Q: What does ML-r²SCAN with HSE06 band edges give for a tantalum-for-molybdenum substitution in rocksaline MgMoN₂ (remark: further charges may be stable)?
A: The charge-state transition level (+1/0) referenced to the VBM is 0.01 eV.

Q: What does ML-HSE06 give for Sb on Ge's site in BaCu2GeS4 (space group P3121) (remark: further charges may be stable)?
A: The charge-state transition level (+1/0) referenced to the VBM is 1.22 eV.

Q: What does ML-r²SCAN+rVV10 with HSE06 band edges give for a gallium-for-cadmium substitution in tetragonal Cd₂SeS (space group P4̄m2, no. 115) (remark: further charges may be stable)?
A: The charge-state transition level (+1/0) referenced to the VBM is 1.73 eV.

Q: What does ML-r²SCAN with HSE06 band edges give for a nitrogen-for-arsenic substitution in trigonal BaMg₅As₄ (space group P3̄m1, no. 164) (remark: further charges may be stable)?
A: The charge-state transition level (+1/0) referenced to the VBM is 0.01 eV.

Task: estimate the ML-DD-RSH-CAM result for interstitial nitrogen in trigonal Ti₂(CN₂)N₂ (space group P3̄m1, no. 164) (remark: further charges may be stable).
Answer: charge-state transition level (+1/0) referenced to the VBM 1.13 eV

Q: What does ML-HSE06 give for a lithium-for-strontium substitution in orthorhombic strontium magnesium fluoride (space group Cmc2₁, no. 36) (remark: further charges may be stable)?
A: The charge-state transition level (+1/0) referenced to the VBM is 0.73 eV.

Task: estimate the ML-HSE06 result for an iron-for-magnesium substitution in orthorhombic magnesium fluoride (space group Pnma, no. 62) (remark: further charges may be stable).
Answer: charge-state transition level (+1/0) referenced to the VBM 4.38 eV

Task: estimate the ML-r²SCAN+rVV10 with HSE06 band edges result for interstitial H in HgCdSeS (space group R3m) (remark: further charges may be stable).
Answer: charge-state transition level (+1/0) referenced to the VBM 0.67 eV

Q: What does ML-HSE06 give for a niobium-for-titanium substitution in orthorhombic titanium orthosilicate (space group Cmmm, no. 65) (remark: further charges may be stable)?
A: The charge-state transition level (+1/0) referenced to the VBM is 2.68 eV.

Task: estimate the ML-HSE06 result for Rb on U's site in Rb3NaU3S8 (space group R-3m) (remark: further charges may be stable).
Answer: charge-state transition level (+1/0) referenced to the VBM 0.42 eV

Q: What does ML-HSE06 give for Ga on Mg's site in CuMg2GaSe4 (space group I-42m) (remark: further charges may be stable)?
A: The charge-state transition level (+1/0) referenced to the VBM is 2.14 eV.

Task: estimate the ML-r²SCAN with HSE06 band edges result for a chlorine-for-oxygen substitution in rhombohedral strontium arsenate (space group R3̄m, no. 166) (remark: further charges may be stable).
Answer: charge-state transition level (+1/0) referenced to the VBM 3.85 eV

Task: estimate the ML-HSE06 result for an oxygen-for-arsenic substitution in orthorhombic Ca₂MgAs₂ (space group Cmc2₁, no. 36) (remark: further charges may be stable).
Answer: charge-state transition level (+1/0) referenced to the VBM 1.53 eV

Task: estimate the ML-HSE06 result for a zirconium-for-yttrium substitution in monoclinic CsSr₄YAs₄ (space group P2/c, no. 13) (remark: further charges may be stable).
Answer: charge-state transition level (+1/0) referenced to the VBM 1.49 eV

Q: What does ML-HSE06 give for a niobium-for-titanium substitution in rhombohedral zinc metatitanate (space group R3̄, no. 148) (remark: further charges may be stable)?
A: The charge-state transition level (+1/0) referenced to the VBM is 4.04 eV.

Task: estimate the ML-r²SCAN with HSE06 band edges result for Sn on Mg's site in Ac3MgSnAsP4 (space group Cmc21) (remark: further charges may be stable).
Answer: charge-state transition level (+1/0) referenced to the VBM 0.85 eV